Approximate values from a learned model (not simulated directly):

ML-r2SCAN run on Cs4K6Y2H9F7 (C2, #5), V_H^{×}, under hydrogen-rich conditions finished: E_form = 1.33 eV
ML-r²SCANh run on LaCdB3O7 (Cmme, #67), V_O^{×}, under oxygen-rich conditions finished: E_form = 5.73 eV